* Sc-Co-Ga compound ScCo₃Ga₂ [#65]: ML-r²SCAN ρ_calc 7.7 g/cc
* NaYOTe [#129]: ML-r²SCAN Fröhlich coupling constant α for electrons 2.7
* C₈H₁₂HgN₂S₂ [#15]: ML-r2SCAN+rVV10 Debye temperature TD 231 K
* BiBaSe₅S₅ [#143]: ML-r²SCAN figure of merit ρ0λ 87 ×10⁻¹⁶ Ω m²
* ZnGeAs₂(110) (I-42d) covered by ZnF₂(110) (P4₂/mnm): ML-r2SCAN+rVV10 interface dipole Δ 0.6 eV
* Mg4Hf3O10 [Cmce]: ML-r²SCAN Fröhlich coupling constant α for electrons 2.2
* Ca-Ni-Pd compound CaNiPd₃ [#143]: ML-r²SCAN interband part of Im ε(ω) at a photon energy of 1.25 eV 31
* calcium silver fluoride CaAg₂F₈ [#15], T/K = 300: ML-r²SCAN lattice thermal conductivity κL for 100 nm grains 1.1 W/m-K
* Be₂Pr₂SiO₇ melilite: ML-r²SCAN Fröhlich coupling constant α for electrons 2.4
* yttrium bismuth indium oxide YBi₇In₈O₂₄ [#1]: ML-r²SCAN largest squared thickness coupling factor 18.3 %
* scandium telluride ScTe [#194]: ML-r2SCAN+rVV10 constant-volume specific heat capacity at 298 K 0.28 J/(g K)
* PbTiO₃(100) (Pm-3m) covered by Th₃P₄(100) (I-43d): ML-r2SCAN+rVV10 interface dipole Δ -0.3 eV
* iron tungsten phosphide Fe₂WP [#123]: ML-r²SCAN ρ0λ along the best axis 12 ×10⁻¹⁶ Ω m²
* Tb-Co-Mg compound Tb₂Co₃Mg₈ [#5]: ML-r2SCAN+U (remark: 4f moments left out) μ0M 0.04 T
* V(110) coating on Si₂N₂O(110): ML-r2SCAN+rVV10 equilibrium interfacial distance d0 1.8 Å
* gallium yttrium sulfide GaYS₂ [#15]: ML-r2SCAN+rVV10 cell volume per atom 23 Å3/atom
* cerium titanium oxide CeTi₇O₁₆ [#2], T/K = 300: ML-r²SCAN phonon thermal conductivity (κph) 2.6 W/m-K
* LiMnO₅As [#2]: ML-r2SCAN+U Debye temperature from the mean phonon frequency 809 K
* La-Mg-V-Ir compound La₃Mg₃V₄Ir₅ [#119]: ML-r²SCAN absorption cross section per unit volume of a small sphere in water from 700 to 1350 nm 4.5 μm²/μm³
* Rh-Cs compound Rh₅Cs₂ [#206]: ML-r²SCAN N(EF) 1.0 per eV per atom
* NiLaB₅O₁₀ [#14]: ML-r2SCAN+U Young's modulus (Y) 216 GPa
* La-Zr-Cu-Mo compound La₂Zr₆Cu₇Mo₁₅ [#10]: ML-r²SCAN real part of the dielectric function at 633 nm -2
* lithium beryllium lead oxide Li₄Be₃Pb₂O₉ [#12]: ML-r²SCAN cohesive energy 4.7 eV/atom
* KCdInAs2S4 [R3m]: ML-HSE n 2.4
* Al₂Mg₂KSbTe₄ [#5]: ML-r2SCAN+rVV10 centroid of the phonon DOS 155 cm⁻¹
* GaZr₂Ge₃Se [#129]: ML-r²SCAN net magnetization 0.00 μB/atom
* Sc-Ga-Al compound ScGa₆Al₂ [#14]: ML-r²SCAN largest principal plasma frequency 5.5 eV
* Sr-Mg-In compound Sr₄MgIn [#15]: ML-r²SCAN longitudinal wave speed cL 3.0 km s⁻¹
* MgN2H4Te [P21]: ML-r2SCAN+D4 cell volume per atom 14 Å3/atom
* GaCr₂Al₃Ba₆O₁₅ [#14], T/K = 300: ML-r²SCAN heat-capacity-weighted mean anharmonic linewidth relative to frequency (%) 2.2
* NaCeO2 [R-3m]: ML-r²SCAN F_vib(1000 K) -309 meV per atom
* rubidium nickel bromide Rb₃Ni₂Br₉ [#194]: ML-r2SCAN+U+rVV10 stiffness matrix element C11 32 GPa